Predictions of a model fitted to DFT for real and hypothetical materials (not first-principles results):

amorphous Sb69La31 oxide was studied in ML-r2SCAN (remark: a learned potential made the glass), where its energy of formation per atom equals -2.30 eV atom⁻¹.
MoNi3 on BAs(001) was studied in ML-r2SCAN with HSE06 band edges (remark: this method failed a lab check), where its n-type barrier height equals 1.39 eV.